ML-DFT (r2SCAN) gives amorphous SiC:H (17 at.% Si, 36 at.% C and 47 at.% H, mass density 1.384 g cm⁻³) (remark: a learned potential made the glass) an ε_s of 4.24.
ML-DFT (r2SCAN) gives SrFe2Ga3 in Cmcm, no. 63 a ΔE_f of -0.26 eV atom⁻¹.